HgIn4As4S (R3m), Tm on Hg's site; ML-HSE06 (remark: further charges may be stable; 4f levels left out); (0/1+) CTL above the VBM: 0.32 eV
Sr$_{4}$Ta$_{2}$O$_{9}$ (P6$_{3}$/m, no. 176), point defect V$_\text{O}$; ML-DD-RSH-CAM (remark: further charges may be stable); (0/1+) CTL above the VBM: 5.20 eV